Estimated by a model fitted to DFT

formula & theory & remark & separation work [J/m2] \\
\hline
Sb$_{2}$TeSe$_{2}$(0001)/hexagonal MoTe$_{2}$(0001) interface & ML-r2SCAN+rVV10 & - & 0.27 \\
LaS(100)/CdP$_{2}$(100) interface & ML-r2SCAN+rVV10 & this method failed a lab check: work of separation & 0.81 \\
Ti$_{2}$Se(110)/Tl(0001) interface & ML-r2SCAN+rVV10 & - & 1.83 \\
Fm-3m HfC(100) on I4/mmm WSi2(001) & ML-r2SCAN+rVV10 & - & 4.34 \\
HoHg(110)/TmNiSb(110) interface & ML-r2SCAN+rVV10 & this method failed a lab check: work of separation & 2.17 \\
Y$_{3}$Ge$_{4}$(001)/NbIr(100) interface & ML-r2SCAN+rVV10 & - & 3.79 \\
PtSn$_{2}$(110)/CuAu$_{3}$(110) interface & ML-r2SCAN+rVV10 & - & 1.92 \\
InP(110)/InGaP$_{2}$(100) [zincblende (110)] interface & ML-r2SCAN+rVV10 & - & 1.85 \\
Ti$_{5}$Si$_{4}$(001)/Ni$_{3}$Si(100) interface & ML-r2SCAN+rVV10 & - & 4.76 \\
Ge(110)/Y$_{2}$Ti$_{2}$O$_{7}$(110) interface & ML-r2SCAN+rVV10 & - & 0.85 \\
MoP(0001)/NdMg$_{2}$(100) interface & ML-r2SCAN+rVV10 & - & 3.2 \\
BaAg$_{5}$(0001)/ThN(111) interface & ML-r2SCAN+rVV10 & - & 2.33 \\